Q: What does ML-r²SCAN+rVV10 with HSE06 band edges give for Cr(110) on top of corundum-type Ga₂O₃(0001)?
A: The barrier height ΦBn is 1.0 eV.

Task: estimate the ML-HSE06 + SOC result for GaAs/In0.0625Ga0.9375As0.8125P0.1875 on Ge(110) (remark: this method failed a lab check).
Answer: valence band lineup (GaAs measured from In₀.₀₆₂₅Ga₀.₉₃₇₅As₀.₈₁₂₅P₀.₁₈₇₅) 0.1 eV

Q: What does ML-r²SCAN give for CaPb3S4 (Cmmm)?
A: The electronic contribution to the dielectric constant from r2SCAN is 11.

Task: estimate the ML-r²SCAN+rVV10 with HSE06 band edges result for InGaO₃(0001) with a VN(100) overlayer (remark: this method failed a lab check).
Answer: barrier height ΦBn -0.4 eV

Q: What does ML-r²SCAN give for the Cu₂VTi₃S₈(0001) surface (R3̄m, no. 166)?
A: The work function Φ is 4.5 eV.

Q: What does an ML model of a dielectric-dependent hybrid + SOC give for the SrSnO₃/NaSbO₃ heterojunction, strained to SrTiO₃ (001) (remark: this method failed a lab check)?
A: The valence band lineup (SrSnO₃ measured from NaSbO₃) is 0.1 eV.

Task: estimate the ML-r²SCAN+rVV10 result for the InGaP₂(001) [zincblende (100)]/WC(101̄0) interface (remark: this method failed a lab check).
Answer: work of separation W_sep 2.0 J m-2

Q: What does ML-r²SCAN give for Mg₂Ta₂TiV₃Zn₄N₁₂ (R3̄m, no. 166)?
A: The predicted E_gap is 0.0 eV.